## orthorhombic CsNa3Tl12Ge16S24 in C222, (201) facet
ML-r²SCAN+rVV10 results
ionization potential: 4.6 eV

## orthorhombic Zn2SiS2 in Imm2, (132) facet
ML-r²SCAN+rVV10 results
ionization potential: 5.5 eV

## tetragonal Zn3CdS4 in I4/mmm, (100) facet
ML-r²SCAN results
ionization potential: 5.4 eV

## Sr3SbAlO3 in P63/mmc, (11-28) surface
ML-r²SCAN results
ionization potential: 3.2 eV